Task: estimate the ML-r2SCAN with HSE06's shift result for amorphous TiGeTaO<sub>x</sub> (Ti:Ge:Ta = 58:37:5) (remark: a learned potential made the glass; this method failed a lab check).
Answer: refractive index at 633 nm 2.09

Q: What does ML-r2SCAN with HSE06's shift give for amorphous NbHfZrO<sub>x</sub> (Nb:Hf:Zr = 64:20:16) (remark: a learned potential made the glass; this method failed a lab check)?
A: The refractive index at 633 nm is 2.15.